Surrogate-model predictions for materials that may not exist:

Compound	Space group	Functional	Static εr
TlBaVO4	Pnma	ML-DFT (r2SCAN)	20.1
trigonal Mn2GeO4	P-3m1, trigonal	ML-DFT (r2SCAN)	11.0